Approximate values from a learned model (not first-principles results).

strontium selenogallate [I422, #97] | ML-r²SCAN+rVV10 | hole mass 0.83 m_e
TaHgAsO5 [P-3, #147] | ML-r²SCAN+rVV10 | hole mass 1.39 m_e
Ra2YCoSO8 [P3121] | ML-r²SCAN+U | hole mass 8.9 m_e
Ce3P2N2 [P-4m2, #115] | ML-r2SCAN | hole mass 1.20 m_e
calcium selenate [Cmcm, #63] | ML-r2SCAN | hole mass 3.7 m_e
β-K2SO4-type rubidium molybdate | ML-r2SCAN | hole mass 10.1 m_e
RaMgC8O14 [P63/m, #176] | ML-r²SCAN+U | hole mass 8.2 m_e
CaZnBiO4·H2O [Cc] | ML-r2SCAN | hole mass 4.6 m_e